According to ML-r²SCAN+rVV10, a Li (111) [Im-3m]/Zr (0001) [P6_3/mmc] stack (remark: this method failed a lab check) has a work of separation of 1.77 J/m².

At the ML-r²SCAN+rVV10 level, an Ag (100) [Fm-3m]/RuSi (110) [P2_13] stack (remark: this method failed a lab check) shows a work of separation of 2.48 J/m².

According to ML-r²SCAN+rVV10, a Pm (0001) [P6_3/mmc]/W2S3 (10-1) [P2_1/m] stack (remark: this method failed a lab check) has a work of separation of 2.36 J/m².

At the ML-r²SCAN+rVV10 level, a C (0001) [P6_3/mmc]/RuO2 (100) [P4_2/mnm] stack, coincidence cell 2 (remark: this method failed a lab check) shows a work of separation of 0.35 J/m².